crystal	functional	remark	work of separation [J/m2]
GaSb(100) (F-43m)/LaTe(100) (Fm-3m) stack	ML-r2SCAN+rVV10	this method failed a lab check	1.20